Compound, Symmetry, System, Method, Remark, (0/+) level relative to the valence band maximum [eV]
Ta3SeBr6Cl, "P3m1, trigonal", native chlorine interstitial, ML-r²SCAN+rVV10 with HSE06 band edges, further charges may be stable, 0.48
B1 KI, -, native potassium interstitial, ML-DFT-HSE06, further charges may be stable, 4.46
NaTmS2, "R-3m, rhombohedral", thulium-on-sodium antisite defect, ML-r²SCAN with HSE06 band edges, further charges may be stable; 4f levels left out, 3.25
Gd3Mg2Si3O11N, F222, S on N's site, ML-r²SCAN with HSE06 band edges, further charges may be stable, 3.76
Zn2P2O7, "C2/m, monoclinic", erbium-for-zinc substitution, ML-r²SCAN with HSE06 band edges, further charges may be stable; 4f levels left out, 5.50
KNb3O8, "P6_3/mmc, hexagonal", barium-for-potassium substitution, ML-r²SCAN with HSE06 band edges, further charges may be stable, 3.82
ZnBeSe2, "I-42d, tetragonal", aluminum-for-zinc substitution, ML-r²SCAN with HSE06 band edges, further charges may be stable, 3.25
MgCO3, "R-3c, rhombohedral", copper interstitial, ML-DFT-HSE06, further charges may be stable, 5.64
PdF4, "Fdd2, orthorhombic", hydrogen interstitial, ML-DFT-HSE06, further charges may be stable, 1.18
GaAlO3, "C2/m, monoclinic", silicon-for-gallium substitution, ML-DD-RSH-CAM, further charges may be stable, 6.71
Sr3FeN3, "P4/mmm, tetragonal", vacant nitrogen site, ML-r²SCAN with HSE06 band edges, further charges may be stable, 1.17
MgGeN2, "I4_1/amd, tetragonal", germanium-on-magnesium antisite defect, ML-DFT-HSE06, further charges may be stable, 2.68
Cd2ZnSe3, "Imm2, orthorhombic", aluminum-for-zinc substitution, ML-DFT-HSE06, further charges may be stable, 1.70
BiRuSe, "P2_1/c, monoclinic", chlorine-for-selenium substitution, ML-DFT-HSE06, further charges may be stable, 0.81
ordered Ge0.3125Si0.6875, "P1, triclinic", mercury-for-germanium substitution, ML-DFT-HSE06, further charges may be stable, 0.01
Mn4ZnTe5, R3m, Al on Zn's site, ML-r²SCAN with HSE06 band edges, further charges may be stable, 1.84